Surrogate-model predictions for possibly hypothetical materials (not calculations).

When amorphous Co66B28Ta6 is calculated with ML-DFT-r2SCAN (remark: a learned potential made the glass; the modulus is about 15% above a fully relaxed glass's), the Young's modulus of elasticity is 207 GPa.

When amorphous Sb35S14Se35Te16 is calculated with ML-r²SCAN+rVV10 (remark: a learned potential made the glass), the Young's modulus of elasticity is 20 GPa.

When amorphous Co83Hf14B3 is calculated with ML-DFT-r2SCAN (remark: a learned potential made the glass; the modulus is about 15% above a fully relaxed glass's), the Young's modulus of elasticity is 149 GPa.

When amorphous La54Hf31Zr15 oxide is calculated with ML-r²SCAN+rVV10 (remark: a learned potential made the glass), the Young's modulus of elasticity is 102 GPa.

We ran ML-r²SCAN+rVV10 on amorphous 71SiO2–20.6Ta2O5–8.4Al2O3 (mol%) (remark: a learned potential made the glass) and found that its Young's modulus of elasticity is 69 GPa.

We ran ML-r²SCAN+rVV10 on amorphous Zn28Se53Te19 (remark: a learned potential made the glass) and found that its Young's modulus of elasticity is 25 GPa.

We ran ML-r²SCAN+rVV10 on amorphous Mo55Hf24La21 oxide (remark: a learned potential made the glass) and found that its Young's modulus of elasticity is 61 GPa.

When amorphous Ge35Si20Te27As18 is calculated with ML-r²SCAN+rVV10 (remark: a learned potential made the glass), the Young's modulus of elasticity is 42 GPa.

We ran ML-r²SCAN+rVV10 on amorphous Ta40Se17Ba43 (remark: a learned potential made the glass) and found that its Young's modulus of elasticity is 29 GPa.

We ran ML-r²SCAN+rVV10 on amorphous 36.1Bi2O3–49SiO2–15TiO2 (mol%) (remark: a learned potential made the glass) and found that its Young's modulus of elasticity is 59 GPa.

When amorphous 73.9P2O5–26.1HfO2 (mol%) is calculated with ML-r²SCAN+rVV10 (remark: a learned potential made the glass), the Young's modulus of elasticity is 60 GPa.

We ran ML-DFT-r2SCAN on amorphous Fe47B29Co15W9 (remark: a learned potential made the glass; the modulus is about 15% above a fully relaxed glass's) and found that its Young's modulus of elasticity is 205 GPa.

We ran ML-DFT-r2SCAN on amorphous Mo62Te20Si18 (remark: a learned potential made the glass; the modulus is about 15% above a fully relaxed glass's) and found that its Young's modulus of elasticity is 116 GPa.

When amorphous Si63N37 (ρ = 2.426 g/cm³) is calculated with ML-r²SCAN+rVV10 (remark: a learned potential made the glass), the Young's modulus of elasticity is 153 GPa.

When amorphous Mo70Si30 at 2.594 g/cm³ is calculated with ML-r²SCAN+rVV10 (remark: a learned potential made the glass), the Young's modulus of elasticity is 238 GPa.

We ran ML-r²SCAN+rVV10 on amorphous Al0.95Si0.05O0.61N0.61 (remark: a learned potential made the glass) and found that its Young's modulus of elasticity is 202 GPa.

We ran ML-r²SCAN+rVV10 on amorphous 80.8Al2O3–11.5Sc2O3–7.7ZrO2 (mol%) (remark: a learned potential made the glass) and found that its Young's modulus of elasticity is 153 GPa.

We ran ML-r²SCAN+rVV10 on amorphous 79.8HfO2–16.6ZnO–3.6Ta2O5 (mol%) (remark: a learned potential made the glass) and found that its Young's modulus of elasticity is 140 GPa.

We ran ML-r²SCAN+rVV10 on amorphous Sn38Si33In29 oxide (remark: a learned potential made the glass) and found that its Young's modulus of elasticity is 96 GPa.

We ran ML-r²SCAN+rVV10 on amorphous Ti51Mg36W13 oxide (remark: a learned potential made the glass) and found that its Young's modulus of elasticity is 107 GPa.

We ran ML-DFT-r2SCAN on amorphous Pb48Mo52 (remark: a learned potential made the glass; the modulus is about 15% above a fully relaxed glass's) and found that its Young's modulus of elasticity is 52 GPa.

We ran ML-r²SCAN+rVV10 on amorphous C79Co21 at 2.525 g/cm³ (remark: a learned potential made the glass) and found that its Young's modulus of elasticity is 311 GPa.

We ran ML-r²SCAN+rVV10 on amorphous Ge32Ag26Si42 (remark: a learned potential made the glass) and found that its Young's modulus of elasticity is 78 GPa.

When amorphous Sb23Si28Ga28Se21 is calculated with ML-r²SCAN+rVV10 (remark: a learned potential made the glass), the Young's modulus of elasticity is 58 GPa.

When amorphous Sn45Zn34Al21 oxide is calculated with ML-r²SCAN+rVV10 (remark: a learned potential made the glass), the Young's modulus of elasticity is 125 GPa.

When amorphous As20S80 is calculated with ML-r²SCAN+rVV10 (remark: a learned potential made the glass), the Young's modulus of elasticity is 11 GPa.

We ran ML-r²SCAN+rVV10 on amorphous Ge18P5Se69S8 (remark: a learned potential made the glass) and found that its Young's modulus of elasticity is 13 GPa.

We ran ML-r²SCAN+rVV10 on amorphous Bi77Ca23 oxide (remark: a learned potential made the glass) and found that its Young's modulus of elasticity is 42 GPa.

We ran ML-r²SCAN+rVV10 on amorphous In32Ga30Sn20Zn18 oxide (remark: a learned potential made the glass) and found that its Young's modulus of elasticity is 112 GPa.

When amorphous Ti54Cu33B13 is calculated with ML-DFT-r2SCAN (remark: a learned potential made the glass; the modulus is about 15% above a fully relaxed glass's), the Young's modulus of elasticity is 111 GPa.

When amorphous 56K2O–33Bi2O3–11Nb2O5 (mol%) is calculated with ML-r²SCAN+rVV10 (remark: a learned potential made the glass), the Young's modulus of elasticity is 30 GPa.

We ran ML-r²SCAN+rVV10 on amorphous 50BaO–50TiO2 (mol%) (remark: a learned potential made the glass) and found that its Young's modulus of elasticity is 57 GPa.